ErPdGa2 [Cmcm, orthorhombic]; ML-DFT (r2SCAN); bulk resistivity times mean free path along the axis where the product is largest 19.5 ×10⁻¹⁶ Ω m²
LaPd2Cu9 [I4_1/amd, tetragonal]; ML-DFT (r2SCAN); bulk resistivity times mean free path along the axis where the product is largest 19.7 ×10⁻¹⁶ Ω m²
TiScCo [Cmmm, orthorhombic]; ML-DFT (r2SCAN); bulk resistivity times mean free path along the axis where the product is largest 26.6 ×10⁻¹⁶ Ω m²
CaY4Ga5 [P4/mmm]; ML-DFT (r2SCAN); bulk resistivity times mean free path along the axis where the product is largest 34.0 ×10⁻¹⁶ Ω m²